These calculated values have been blurred a little, so none is exact.

[approximate r²SCAN (Ansatz, on VASP's structure, k points: 4, spin orbit: False)] The shift of the electron barrier for P for Si in plane 2 (site 4, with 4 Si as neighbours) at a contact of amorphous Pt0.50Si0.50 on Si, sample 2 is -0.51 eV.
Next is As for Ge in plane 2 (site 2, with 4 Ge as neighbours) at a contact of amorphous Ti0.50Ge0.50 on Ge, sample 1, where approximate r²SCAN (VASP, unrelaxed) puts the shift of the electron barrier at -0.5 eV.
The shift of the electron barrier that approximate r²SCAN (VASP, unrelaxed) assigns to the Al-on-Si defect in atomic layer 2 (site 3, next to 4 Si atoms) of the Si/amorphous Ti₀.₃₃Si₀.₆₇ junction, sample 1 is 0.20 eV.
For As substituting for Ge in plane 4 (site 6, 2 Ge and 2 Si neighbors) at the a-Ti₀.₅₀(Si,Ge)0.50/Si₀.₅Ge₀.₅ interface, wide sample 6, the shift of the electron barrier at the approximate HSE06 + SOC level of theory is about -0.43 eV.
According to approximate r²SCAN (VASP, unrelaxed, spin orbit: False), the shift of the electron barrier for Sb for Si in plane 2 (site 2, with 4 Si as neighbours) at a contact of amorphous Ti0.33Si0.67 on Si, sample 4 equals about -0.59 eV.
We consider the B-doped a-Ti₀.₅₀(Si,Ge)0.50/Si₀.₅Ge₀.₅ interface (sample 1, dopant on Si site 2 of the film, next to 2 Ti, 3 Ge and 2 Si), for which the approximate r²SCAN (VASP, relaxed) shift of the electron barrier is about 0.3 eV.
Applied to the B impurity occupying Si site 2 in the amorphous Ti₀.₅₀Si₀.₅₀ contact film on Si (sample 14, neighbouring atoms: 4 Ti and 2 Si), approximate HSE06 (Ansatz, unrelaxed) gives the shift of the electron barrier as about 0.16 eV.
[approximate HSE06 + SOC] The shift of the electron barrier for the Si/amorphous Pt₀.₅₀Si₀.₅₀ interface (sample 2) with P in place of Si at site 3 of layer 1 (neighboring atoms: 2 Pt and 2 Si) is about 0.03 eV.
The entry for the Ga-on-Si defect in atomic layer 3 (site 1, next to 4 Si atoms) of the Si/amorphous Ti₀.₅₀Si₀.₅₀ junction, sample 14 (remark: the film changed) records the approximate HSE06 + SOC shift of the electron barrier as 0.47 eV.
